Estimates, from a fitted model

Columns: ML-estimated band-gap energy [electron-volts]; ML-estimated volume per atom [Å³]
ZnSb2Mo0.99Cr0.01S7: 1.64 23.4
EuAl2Zn2N4 [Cm]: 2.05 12.09
Tl0.94Rb0.06AgTe: 0.70 28.2
Fe2CoCuRe2O12: 1.59 11.79
YbBiW2O9: 3.65 13.38
Ge2B2Te5: 0.89 25.5
N2PdO4: 2.02 13.31
Al10Nd6O31P2Ru: 3.17 11.66
TmFeTe3: 0.18 26.5
NaInS0.69Se1.31: 2.57 23.2
Ca2Br0.99I0.01N: 3.04 20.6
Mg3Sc0.04Sb1.99Te0.01: 0.86 26.2
NdHS: 2.16 17.05
Fe0.94Pt0.06PS: 0.15 13.44
Cu2HgAl9O9: 2.16 12.29
cubic BaTe0.9Tm0.1 [#225]: 2.13 41.6